Estimates for ideal, clean interfaces

* cubic Rb2O(111) grown on tetragonal Rb2HgO2(001): estimated r2SCAN+rVV10 work of separation 0.4 J/m²
* fcc Pb(111) grown on cubic HfB12(111): estimated r2SCAN+rVV10 work of separation 1.9 J/m²
* R-3m RbSmS2(0001) on I-42d CuInSe2(110): estimated r2SCAN+rVV10 work of separation 0.3 J/m²
* fcc Pt(111) grown on cubic Ba2MgWO6(111): estimated r2SCAN+rVV10 (remark: this method failed a lab check: work of separation) work of separation 1.3 J/m²
* P63/mcm Nb5N6(0001) on Fd-3m Si(111): estimated r2SCAN+rVV10 (remark: this method failed a lab check: work of separation) work of separation 2.5 J/m²
* tetragonal Mn2Au(110) grown on cubic Co2MnSi(211): estimated r2SCAN+rVV10 work of separation 3.3 J/m²
* tetragonal ZrAl3(001) grown on tetragonal MgF2(110): estimated r2SCAN+rVV10 (remark: this method failed a lab check: work of separation) work of separation 0.7 J/m²
* tetragonal TiH2(101) grown on cubic AlP(110): estimated r2SCAN+rVV10 (remark: this method failed a lab check: work of separation) work of separation 1.2 J/m²
* hexagonal Mg(10-11) grown on cubic PbSe(100): estimated r2SCAN+rVV10 (remark: this method failed a lab check: work of separation) work of separation 1 J/m²
* K(110) bonded to brookite-type TiO2(001): estimated r2SCAN+rVV10 (remark: this method failed a lab check: a work of adhesion's change between two substrates) work of separation 1 J/m²
* P-6m2 NbN(10-10) on R-3m KLuS2(10-11): estimated r2SCAN+rVV10 (remark: this method failed a lab check: work of separation) work of separation 0.4 J/m²
* hexagonal LiPd(10-11) grown on η′-Cu6Sn5(001): estimated r2SCAN+rVV10 work of separation 2.2 J/m²
* P42/mnm TiO2(110) on C2/c Nb2O5(100): estimated r2SCAN+rVV10 work of separation 1 J/m²
* R-3m PtCoO2(01-12) on Fm-3m Cu(111): estimated r2SCAN+rVV10 work of separation 2.3 J/m²
* cubic Ti2C(111) grown on face-centered cubic Ag(111): estimated r2SCAN+rVV10 work of separation 3.3 J/m²
* I4/mmm Gd2BiO2(101) on Fm-3m ThN(100): estimated r2SCAN+rVV10 work of separation 1.7 J/m²
* L21 Co2MnAl(100) grown on cubic Si(100): estimated r2SCAN+rVV10 (remark: this method failed a lab check: work of separation) work of separation 4.3 J/m²
* Pm-3m LaZn(100) on I4/mmm VNi3(112): estimated r2SCAN+rVV10 work of separation 3.4 J/m²
* P63/mmc WB2(0001) on P6422 TaSi2(0001): estimated r2SCAN+rVV10 work of separation 5.4 J/m²
* cubic HfW2(100) grown on bcc Nb(110): estimated r2SCAN+rVV10 work of separation 4.5 J/m²
* fcc Rh(100) grown on cubic Laves phase PrPt2(110): estimated r2SCAN+rVV10 work of separation 4.2 J/m²
* fcc Pt(100) grown on rhombohedral RbLaS2(10-14): estimated r2SCAN+rVV10 (remark: this method failed a lab check: work of separation) work of separation 1.6 J/m²
* orthorhombic NiSi(001) grown on orthorhombic BaPbO3(121): estimated r2SCAN+rVV10 (remark: this method failed a lab check: work of separation) work of separation 3.2 J/m²
* tetragonal CrO2(100) grown on tetragonal NiF2(101): estimated r2SCAN+rVV10 (remark: this method failed a lab check: work of separation) work of separation 1.5 J/m²